Surrogate-model predictions:

With ML-r²SCAN+rVV10, we obtain for Pb(111) in contact with B-terminated aluminium diboride-type TiB2(0001) (remark: this method failed a lab check) a work of separation of 2.09 J/m².
With ML-r²SCAN+rVV10, we obtain for Pb(111) in contact with N-terminated TaN(11−21) (ε-TaN type) (remark: this method failed a lab check) a work of separation of 1.20 J/m².
With ML-r²SCAN+rVV10, we obtain for Al(111) in contact with ruthenium diboride-type RuB2(210) (remark: this method failed a lab check) a work of separation of 2.77 J/m².
Calculations on Bi(0001) in contact with W-terminated CuAl2-type W2B(001) with ML-r²SCAN+rVV10 (remark: this method failed a lab check) yield a work of separation of 1.90 J/m².
With ML-r²SCAN+rVV10, we obtain for Ru(0001) in contact with C49-type HfSi2(101) (remark: this method failed a lab check) a work of separation of 4.41 J/m².
Calculations on Ir(001) in contact with SrO-terminated cubic perovskite-type SrTiO3(001) with ML-r²SCAN+rVV10 (remark: this method failed a lab check) yield a work of separation of 1.24 J/m².
Calculations on Al(111) on MoB(112) (α-MoB structure) with ML-r²SCAN+rVV10 (remark: this method failed a lab check) yield a work of separation of 3.09 J/m².
With ML-r²SCAN+rVV10, we obtain for Bi(0001) on RuO2(110) (rutile structure) (remark: this method failed a lab check) a work of separation of 1.13 J/m².
Calculations on Re(0001) on W2C(101) (ζ-Fe2N structure) with ML-r²SCAN+rVV10 (remark: this method failed a lab check) yield a work of separation of 4.80 J/m².
Calculations on Pt3Sn(111) in contact with Fe2P-type Pd2Si(10−11) with ML-r²SCAN+rVV10 (remark: this method failed a lab check) yield a work of separation of 2.76 J/m².
Calculations on Cu3Au(111) in contact with orthorhombic perovskite-type NaTaO3(001) with ML-r²SCAN+rVV10 (remark: this method failed a lab check) yield a work of separation of 0.75 J/m².
Calculations on Ag(001) in contact with MnP-type IrSi(011) with ML-r²SCAN+rVV10 (remark: this method failed a lab check) yield a work of separation of 2.30 J/m².
Calculations on W(110) in contact with SiC(110) (zinc blende type) with ML-r²SCAN+rVV10 (remark: this method failed a lab check) yield a work of separation of 4.24 J/m².
With ML-r²SCAN+rVV10, we obtain for Pb(001) in contact with cubic perovskite-type KTaO3(110) (remark: this method failed a lab check) a work of separation of 0.37 J/m².
With ML-r²SCAN+rVV10, we obtain for RuAl(110) on RhSi(001) (FeSi structure) (remark: this method failed a lab check) a work of separation of 3.69 J/m².
With ML-r²SCAN+rVV10, we obtain for Au(111) in contact with rock salt-type ZrC(001) (remark: this method failed a lab check) a work of separation of 2.03 J/m².
Calculations on Y(0001) in contact with orthorhombic perovskite-type LaScO3(001) with ML-r²SCAN+rVV10 (remark: this method failed a lab check) yield a work of separation of 1.90 J/m².
Calculations on Cu(111) in contact with FeSi-type RhSi(110) with ML-r²SCAN+rVV10 (remark: this method failed a lab check) yield a work of separation of 2.98 J/m².
Calculations on Pd(001) in contact with CuAl2-type W2B(101) with ML-r²SCAN+rVV10 (remark: this method failed a lab check) yield a work of separation of 5.04 J/m².
Calculations on Ga(010) in contact with CrB-type YSi(111) with ML-r²SCAN+rVV10 (remark: this method failed a lab check) yield a work of separation of 1.93 J/m².
With ML-r²SCAN+rVV10, we obtain for NiAl(110) on LiTaO3(11−20) (lithium niobate structure) (remark: this method failed a lab check) a work of separation of 1.28 J/m².
With ML-r²SCAN+rVV10, we obtain for TiAl(101) in contact with thortveitite-type Sc2Si2O7(110) (remark: this method failed a lab check) a work of separation of 1.24 J/m².
With ML-r²SCAN+rVV10, we obtain for Os(0001) in contact with zircon-type HfSiO4(101) (remark: this method failed a lab check) a work of separation of 1.25 J/m².
Calculations on Zr(0001) in contact with Al2O3(01−12) (corundum type) with ML-r²SCAN+rVV10 (remark: this method failed a lab check) yield a work of separation of 2.13 J/m².